Estimated by a model fitted to DFT

4H-SiC, complex formed by a substitutional tellurium impurity at the silicon site and an interstitial potassium atom | estimated hybrid DFT (HSE06) | binding energy Eb (isolated defects minus complex) for neutral defects 0.51 eV
alpha-CaF₂, complex formed by an interstitial carbon atom and an interstitial hydrogen atom | ML-hybrid DFT (HSE06) | binding energy Eb (isolated defects minus complex) for EF = Ev + Eg/2 1.13 eV
HfSiO4 [I41/amd], Sc on Hf's site next to Te on O's site | ML-hybrid DFT (HSE06) (remark: shallow levels aren't counted) | (+3/+2) CTL below the CBM 6.04 eV
beta-Ga₂O₃ [C2/m], complex formed by a substitutional yttrium impurity at the gallium site and an interstitial manganese atom | ML-hybrid DFT (HSE06) (remark: shallow levels aren't counted) | (+2/+1) CTL above the VBM 2.59 eV
zinc-blende GaP, complex formed by a substitutional fluorine impurity at the phosphorus site and a substitutional tungsten impurity at the gallium site | ML-estimated hybrid DFT (HSE06) | binding energy Eb (isolated defects minus complex) for (F_P–W_Ga)⁰ from F_P⁰ + W_Ga⁰ 1.23 eV
α-quartz SiO₂ [P3₂21], complex formed by a substitutional copper impurity at the silicon site and a substitutional phosphorus impurity at the silicon site | estimated hybrid DFT (HSE06) (remark: shallow levels aren't counted) | (+1/0) CTL above the VBM 0.82 eV
zinc-blende GaAs [F4̄3m], complex formed by a substitutional barium impurity at the gallium site and a substitutional beryllium impurity at the gallium site | surrogate hybrid DFT (HSE06) | binding energy Eb (isolated defects minus complex) for n-type limit, EF = Ec 0.05 eV
rutile GeO₂ [P4₂/mnm], diffusion of interstitial aluminum, q = +1 | ML-estimated hybrid DFT (HSE06) | migration barrier 1.81 eV
alpha-Al₂O₃, complex formed by a substitutional iron impurity at the aluminum site and a substitutional nitrogen impurity at the oxygen site | ML-hybrid DFT (HSE06) | binding energy Eb (isolated defects minus complex) for (Fe_Al–N_O)⁰ from Fe_Al⁰ + N_O⁰ 0.58 eV
wurtzite GaN [P6₃mc], complex formed by a substitutional lithium impurity at the gallium site and a substitutional titanium impurity at the gallium site | surrogate hybrid DFT (HSE06) | binding energy Eb (isolated defects minus complex) for (Li_Ga–Ti_Ga)⁰ from Li_Ga⁻¹ + Ti_Ga⁺¹ 0.8 eV
wurtzite AlN, complex formed by a substitutional nickel impurity at the aluminum site and a substitutional titanium impurity at the aluminum site | surrogate hybrid DFT (HSE06) | binding energy Eb (isolated defects minus complex) for p-type limit, EF = Ev -0.36 eV
cuprite Cu₂O, complex formed by a substitutional yttrium impurity at the copper site and an interstitial hydrogen atom | ML-estimated hybrid DFT (HSE06) | binding energy Eb (isolated defects minus complex) for neutral defects 0.7 eV
zinc-blende BAs [F4̄3m], lutetium–vacancy pair moving on the boron sublattice, q = -1 | ML-DFT (r2SCAN) | migration barrier 3.7 eV
rutile SnO₂ [P4₂/mnm], complex formed by a substitutional zinc impurity at the tin site and an interstitial iron atom | surrogate hybrid DFT (HSE06) | binding energy Eb (isolated defects minus complex) for neutral defects 5.15 eV
polar orthorhombic HfO₂ [Pca2₁], complex formed by a substitutional arsenic impurity at the oxygen site and a substitutional indium impurity at the hafnium site | ML-predicted hybrid DFT (HSE06) | binding energy Eb (isolated defects minus complex) for (As_O–In_Hf)⁰ from As_O⁺¹ + In_Hf⁻¹ 0.62 eV
ordered Hf₀.₅Zr₀.₅O₂ [Pc], complex formed by a substitutional phosphorus impurity at the oxygen site and an oxygen monovacancy, ordered arrangement of the alloy atoms | ML-estimated hybrid DFT (HSE06) (remark: shallow levels aren't counted) | (+7/+5) CTL above the VBM 1.76 eV
diamond-cubic Ge [Fd-3m], interstitial Cl next to interstitial N | surrogate hybrid DFT (HSE06) (remark: shallow levels aren't counted) | (+2/0) CTL above the VBM 0.03 eV
c-In₂O₃, complex formed by an interstitial chlorine atom and an interstitial nitrogen atom | surrogate hybrid DFT (HSE06) | binding energy Eb (isolated defects minus complex) for (Clᵢ–Nᵢ)⁺³ from Clᵢ⁺¹ + Nᵢ⁺² -0.56 eV
β-Si₃N₄ [P6₃/m], complex formed by a substitutional arsenic impurity at the nitrogen site and antisite silicon on the nitrogen sublattice | ML-predicted hybrid DFT (HSE06) (remark: shallow levels aren't counted) | (+2/+1) CTL below the CBM 4.88 eV
monoclinic ZrO₂, complex formed by a substitutional silicon impurity at the zirconium site and an interstitial manganese atom | surrogate hybrid DFT (HSE06) | binding energy Eb (isolated defects minus complex) for (Si_Zr–Mnᵢ)⁻² from Si_Zr⁻¹ + Mnᵢ⁻¹ 1 eV
diamond cubic Si, complex formed by an interstitial manganese atom and interstitial silicon | ML-hybrid DFT (HSE06) | binding energy Eb (isolated defects minus complex) for (Mnᵢ–Siᵢ)⁺¹ from Mnᵢ⁺¹ + Siᵢ⁰ 2.3 eV
cubic Y2O3 [Ia-3], Nb on Y's site next to interstitial N | ML-estimated hybrid DFT (HSE06) (remark: shallow levels aren't counted) | (+1/0) CTL above the VBM 3.39 eV
bulk 2H-WS₂ [P6₃/mmc], diffusion of interstitial lanthanum, q = +3 | estimated hybrid DFT (HSE06) | migration barrier 1.53 eV
rock-salt MgO [Fm3̄m], diffusion of interstitial boron, q = +1 | surrogate DFT (r2SCAN) | migration barrier 1.92 eV
C [Fd3̄m], complex formed by a vanadium substitutional and an interstitial hydrogen atom | ML-estimated hybrid DFT (HSE06) | binding energy Eb (isolated defects minus complex) for (vanadium_C–Hᵢ)⁻¹ from vanadium_C⁰ + Hᵢ⁻¹ 1.28 eV
bcc W [Im3̄m], sulfur–vacancy pair moving on the tungsten sublattice | ML-predicted DFT (r2SCAN) | migration barrier 1.94 eV
zircon-type ZrSiO₄, complex formed by a substitutional gallium impurity at the zirconium site and a substitutional nitrogen impurity at the oxygen site | ML-estimated hybrid DFT (HSE06) | binding energy Eb (isolated defects minus complex) for neutral defects 1.86 eV
2H-WSe₂, complex formed by a substitutional copper impurity at the tungsten site and an interstitial chlorine atom | estimated hybrid DFT (HSE06) (remark: shallow levels aren't counted) | (0/-1) CTL above the VBM 0.49 eV
zinc-blende InP [F-43m], Sn on In's site next to Y on In's site | ML-predicted hybrid DFT (HSE06) | binding energy Eb (isolated defects minus complex) for EF = Ev + Eg/2 0 eV
h-BN [P63/mmc], S on N's site next to interstitial N | surrogate hybrid DFT (HSE06) (remark: shallow levels aren't counted) | (-1/-2) CTL above the VBM 4.07 eV
rhombohedral YOF [R3̄m], diffusion of interstitial lutetium, q = +3 | ML-predicted DFT (r2SCAN) | migration barrier 2.33 eV
sphalerite (ZnS), complex formed by a substitutional sodium impurity at the zinc site and an interstitial nitrogen atom | ML-predicted hybrid DFT (HSE06) | binding energy Eb (isolated defects minus complex) for (Na_Zn–Nᵢ)⁰ from Na_Zn⁻¹ + Nᵢ⁺¹ 0.99 eV